Properties predicted by machine learning:

At the ML-r2SCAN with HSE06's shift level, a-Si–Ge–O–N (25.5 at.% Si, 9.9 at.% Ge, 52.3 at.% O and 12.3 at.% N) (remark: a learned potential made the glass; this method failed a lab check) shows a refractive index at a wavelength of 633 nm of 1.627.

At the ML-r2SCAN with HSE06's shift level, amorphous Ta51Ti27Bi22 oxide (remark: a learned potential made the glass; this method failed a lab check) shows a refractive index at a wavelength of 633 nm of 2.253.

According to ML-r2SCAN with HSE06's shift, amorphous B46Si45Al9 oxide (remark: a learned potential made the glass; this method failed a lab check) has a refractive index at a wavelength of 633 nm of 1.465.

According to ML-r2SCAN with HSE06's shift, a-Si–Zr–B–O–N (28.3 at.% Si, 4.9 at.% Zr, 1.7 at.% B, 57.3 at.% O and 7.8 at.% N) (remark: a learned potential made the glass; this method failed a lab check) has a refractive index at a wavelength of 633 nm of 1.619.